MgRh7 (Fm-3m) | ML-r2SCAN | ΔHf: -0.14 eV atom⁻¹
MgCuOF₂ (Cc, monoclinic) | ML-r2SCAN | ΔHf: -2.44 eV atom⁻¹